Estimated by a model fitted to DFT

Calculations on I4/mcm Hf2Ge(211) on Pm-3m RuAl(100) with surrogate r²SCAN+rVV10 yield a work of separation of 5.43 J/m².
Calculations on Mo5Si3(110)/Cu2CdSiTe4(110) with surrogate r²SCAN+rVV10 (remark: this method failed a lab check: work of separation) yield a work of separation of 2.19 J/m².
Calculations on Mo3Te4(10-11)/InTe(100) with surrogate r²SCAN+rVV10 yield a work of separation of 0.5 J/m².
With surrogate r²SCAN+rVV10, we obtain for Si2N2O(010)/Li2CN2(101) a work of separation of 1.66 J/m².
With surrogate r²SCAN+rVV10, we obtain for P-3m1 PtSe2(0001) on Im-3m Fe(110) a work of separation of 1.94 J/m².
With surrogate r²SCAN+rVV10, we obtain for AuSn(10-11)/SrHCl(001) (remark: this method failed a lab check: work of separation) a work of separation of 0.35 J/m².
Calculations on FePt(101)/BaTiF6(11-20) with surrogate r²SCAN+rVV10 (remark: this method failed a lab check: work of separation) yield a work of separation of 0.47 J/m².
Calculations on Ag3Sn(100)/HfTe2(0001) with surrogate r²SCAN+rVV10 yield a work of separation of 0.55 J/m².
Calculations on Pm-3m ZrRh3(110) on R-3m Ba3V2O8(0001) with surrogate r²SCAN+rVV10 (remark: this method failed a lab check: work of separation) yield a work of separation of 1.09 J/m².
With surrogate r²SCAN+rVV10, we obtain for PtSi(101)/DyCl3(010) (remark: this method failed a lab check: work of separation) a work of separation of 0.61 J/m².
With surrogate r²SCAN+rVV10, we obtain for WSe2(0001)/PtAs2(110) a work of separation of 0.34 J/m².
Calculations on LaTe(100)/LiTl(100) with surrogate r²SCAN+rVV10 yield a work of separation of 0.91 J/m².
Calculations on LaCd(100)/ZnSe(110) with surrogate r²SCAN+rVV10 (remark: this method failed a lab check: work of separation) yield a work of separation of 1.66 J/m².
With surrogate r²SCAN+rVV10, we obtain for Ni(111) on BeO(11−20) (wurtzite structure) (remark: this method failed a lab check: a work of adhesion's change between two substrates) a work of separation of 0.91 J/m².
Calculations on Ta2GaC(0001)/BaF2(111) with surrogate r²SCAN+rVV10 (remark: this method failed a lab check: work of separation) yield a work of separation of 0.82 J/m².
With surrogate r²SCAN+rVV10, we obtain for SrAgP(0001)/BaAl2O4(0001) a work of separation of 1.59 J/m².